Machine-learning estimates, not calculations

compound & system & theory & remark & result \\
\hline
diamond & interstitial O beside B substituting for C & ML-predicted HSE06 & shallow levels aren't counted & transition level above valence band (0/-1) 1.14 eV \\
4H-SiC & C_i defect immediately neighbouring Ti substituting for Si & estimated HSE06 & shallow levels aren't counted & transition level for +2/+1 relative to the VBM 0.94 eV \\